Machine-learning estimates, not calculations

3C-SiC, Ni_Si-V_Si pair in charge state +1 by ML-estimated r2SCAN => migration barrier 4.8 eV
rutile SnO2, Br at an O site next to Hf at a Sn site by surrogate HSE06 => neutral binding energy 0.07 eV